Estimated by a model fitted to DFT

## α-quartz SiO2, complex of copper on the silicon site and a Zr_Si substitution
ML-predicted HSE06 results
remark: shallow levels aren't counted
0/-1 charge-state transition energy above the VBM: 1.56 eV

## wurtzite AlN, nearest-neighbor pair of selenium at a nitrogen site and arsenic replacing a nitrogen atom
ML-predicted HSE06 results
remark: shallow levels aren't counted
position of the +1/0 level above the VBM: 5.18 eV

## monoclinic HfO2, P_O substitutional defect and N at an interstitial site on neighbouring sites
ML-HSE06 results
remark: shallow levels aren't counted
transition level above valence band (+6/+4): 1.26 eV

## diamond (C), O_C-F_i complex
surrogate HSE06 results
remark: shallow levels aren't counted
transition level above valence band (-1/-2): 5.24 eV

## beta-Ga2O3 (C2/m), Fe_Ga-K_i complex
surrogate HSE06 results
remark: shallow levels aren't counted
transition level above valence band (+1/0): 3.19 eV

## HfSiO4 (I41/amd), nearest-neighbor pair of an Y atom occupying a Hf site and As substituting for O
estimated HSE06 results
remark: shallow levels aren't counted
+1/0 level, VBM-referenced: 2.24 eV

## 4H-SiC, In_C substitutional defect as a nearest neighbour of a vacant Si site
surrogate HSE06 results
remark: shallow levels aren't counted
thermodynamic charge transition level (+2/+1) from the valence band: 0.15 eV

## β-Si3N4 (P63/m), 1NN complex of Be on the Si sublattice with the Sr_Si substitutional defect
ML-estimated HSE06 results
remark: shallow levels aren't counted
energy of the -1/-2 transition above the valence band top: 1.91 eV

## 2H-MoS2 (P63/mmc), complex of a Li_Mo substitution and Te replacing a S atom
estimated HSE06 results
remark: shallow levels aren't counted
ε(-2/-3) above the valence band maximum: 1.25 eV

## zinc-blende GaAs, empty As lattice site adjacent to a single As atom replacing Ga
ML-HSE06 results
remark: shallow levels aren't counted
ε(+1/0) − E_V: 0.9 eV

## C-type Y2O3, C_O-Ge_Y complex
ML-predicted HSE06 results
remark: shallow levels aren't counted
+1/0 level, VBM-referenced: 3.52 eV

## rock-salt MgO, Ag at a site normally held by Mg paired with one La atom in place of a host Mg atom at nearest-neighbour distance
surrogate HSE06 results
remark: shallow levels aren't counted
transition level above valence band (+1/0): 1.91 eV

## alpha-GaN, complex of the Y_Ga substitutional defect and the Cu_i defect at nearest-neighbour separation
estimated HSE06 results
remark: shallow levels aren't counted
ε(+2/+1) − E_V: 0.59 eV

## bulk 2H-WSe2, Zn-on-W substitution next to a single Sr atom replacing W
ML-predicted HSE06 results
remark: shallow levels aren't counted
transition level above valence band (-2/-3): 1.21 eV

## bixbyite In2O3, complex of a C_In substitution and a Cu_In substitution
surrogate HSE06 results
remark: shallow levels aren't counted
location of ε(+1/0) above the valence band edge: 1.14 eV

## rutile TiO2 (P42/mnm), nearest-neighbor pair of Mg on the Ti site and C substituting for O
surrogate HSE06 results
remark: shallow levels aren't counted
thermodynamic +2/-3 level above the valence band: 2.81 eV

## h-BN (P63/mmc), Cl on N's site next to interstitial vanadium (V, which isn't a vacancy)
ML-predicted HSE results
remark: shallow levels aren't counted
(2+/+) thermodynamic transition level above the valence band edge: 1.91 eV

## HfZrO4 (Pc), F_O-Mn_i pair, an ordered alloy
ML-predicted HSE06 results
remark: shallow levels aren't counted
thermodynamic charge transition level (+2/+1) from the valence band: 3.38 eV

## diamond cubic elemental silicon, complex of a Na interstitial defect and a vanadium interstitial defect
ML-predicted hybrid DFT (HSE06) results
remark: shallow levels aren't counted
trap level E_t − E_v (+/0): 0.92 eV

## rhombohedral LaAlO3, single Sr atom replacing La paired with substitutional Hf on the La site at nearest-neighbour distance
estimated HSE06 results
remark: shallow levels aren't counted
transition level above valence band (+1/0): 0.21 eV

## Ge-I, nearest-neighbour pair of Sb on the Ge sublattice and an interstitial C atom
surrogate HSE06 results
remark: shallow levels aren't counted
transition level above valence band (+1/0): 0.43 eV

## zinc-blende InP, complex of Ga in place of one P atom and Mg on the In site
surrogate HSE06 results
remark: shallow levels aren't counted
-1/-2 level relative to the VBM: 1.29 eV

## α-Al2O3 (R-3c), Cl_O-K_Al complex
ML-predicted HSE06 results
remark: shallow levels aren't counted
(+3/+2) level measured from the valence band maximum: 0.04 eV

## CuAu-I ordered InGaAs2 (P-4m2), I at a site normally held by As in the first coordination shell of the S-on-As substitution, an ordered alloy
ML-HSE06 results
remark: shallow levels aren't counted
transition level for +3/+1 relative to the VBM: 0.49 eV